{"compound": "a-H₄₁B₃₁Zr₂₈ (density 2.069 g/cm³)", "method": "ML-r2SCAN+rVV10", "remark": "a learned potential made the glass", "formation energy [eV per atom]": -0.39}